Q: What does ML-r2SCAN+rVV10 give for Si0.66Ta0.34O2.17 glass (remark: a learned potential made the glass)?
A: The formation energy per atom (E_form) is -2.97 eV/atom.

Task: estimate the ML-r2SCAN+rVV10 result for non-crystalline Al<sub>2</sub>O<sub>3</sub>–PbO–HfO<sub>2</sub> (32.5 mol% Al<sub>2</sub>O<sub>3</sub>, 38.4 mol% PbO, 29.1 mol% HfO<sub>2</sub>) (remark: a learned potential made the glass).
Answer: formation energy per atom (E_form) -2.89 eV/atom